Calculated results with some random noise added

crystal & space group & system & theory & remark & result \\
\hline
GaN & - & Cd on the Ga site complexed with Fe on the Ga site & approximate HSE06 hybrid DFT & - & binding energy (positive if they attract) (Cd_Ga(0) + Fe_Ga(0) → Cd_Ga–Fe_Ga(0)) 0.08 eV \\
monoclinic HfO$_2$ & - & Al on the Hf site complexed with Lu on the Hf site & approximate HSE06 hybrid DFT & the host may rearrange around Al_Hf–Lu_Hf(0) & binding energy (positive if they attract) (Al_Hf(0) + Lu_Hf(0) → Al_Hf–Lu_Hf(0)) 0.61 eV \\
sapphire (Al$_2$O$_3$) & - & C on the O site complexed with F on the O site & approximate HSE06 hybrid DFT & C_O–F_O(+4) may not be converged & binding energy (positive if they attract) (C_O(+3) + F_O(+1) → C_O–F_O(+4)) -0.92 eV \\
α-quartz SiO2 & P3221 & interstitial H next to interstitial O & approximate HSE06 hybrid DFT & - & binding energy (positive if they attract) (between neutral defects) 3.72 eV \\
hexagonal La$_2$O$_3$ & #164 & Hf on the La site complexed with Si on the La site & approximate HSE06 hybrid DFT & the host may rearrange around Hf_La–Si_La(+4) & binding energy (positive if they attract) (Hf_La(+1) + Si_La(+1) + 2 h⁺ → Hf_La–Si_La(+4)) 0.9 eV \\
4H-SiC & P63mc & Ge on Si's site next to P on C's site & approximate HSE06 hybrid DFT & - & binding energy (positive if they attract) (between neutral defects) 0.5 eV \\
AlN & - & Li on the Al site complexed with Ti on the Al site & approximate HSE06 hybrid DFT & - & binding energy (positive if they attract) (Li_Al(-2) + Ti_Al(+1) → Li_Al–Ti_Al(-1)) 1.84 eV \\
fluorite CaF$_2$ & - & H in an interstitial position complexed with H in an interstitial position & approximate HSE06 hybrid DFT & - & binding energy (positive if they attract) (Fermi level at the conduction band's bottom) -0.26 eV \\
HfSiO4 & I41/amd & F on O's site next to a vacancy of Hf & approximate HSE06 hybrid DFT & v_Hf(-4) may not be converged & binding energy (positive if they attract) (F_O(+1) + v_Hf(-4) → F_O–v_Hf(-3)) 2.51 eV \\
Si & - & substitutional B dopant complexed with a Si interstitial & approximate HSE06 hybrid DFT & - & binding energy (positive if they attract) (Fermi level at the conduction band's bottom) 0.64 eV \\
ordered Hf$_{0.5}$Zr$_{0.5}$O$_2$ & #7 & Ga on the Hf site complexed with an O vacancy defect, compositionally ordered alloy & approximate HSE06 hybrid DFT & - & binding energy (positive if they attract) (Ga_Hf(-1) + v_O(-2) → Ga_Hf–v_O(-3)) 1.44 eV \\
c-BN & - & C on the B site complexed with C on the B site & approximate HSE06 hybrid DFT & - & binding energy (positive if they attract) (C_B(-1) + C_B(+1) → C_B–C_B(0)) 1.36 eV \\
2H-WS2 & P63/mmc & C on S's site next to a vacancy of W & approximate HSE06 hybrid DFT & v_W(-3) may not be converged & binding energy (positive if they attract) (Fermi level at the conduction band's bottom) -0.32 eV \\
sinoite (Si$_2$N$_2$O) & - & Al on the Si site complexed with B on the Si site & approximate HSE06 hybrid DFT & - & binding energy (positive if they attract) (Fermi level at the conduction band's bottom) -0.82 eV \\